amorphous As13Ge13Te30Se44; ML-r²SCAN+D3 (remark: a learned potential made the glass); formation energy: -0.02 eV/atom